| crystal | space group | theory | plasma energy [eV] |
|---|---|---|---|
| tetragonal Ca2Mg2Zr5ZnPIr3 | No. 129 | ML-r²SCAN | 2.8 |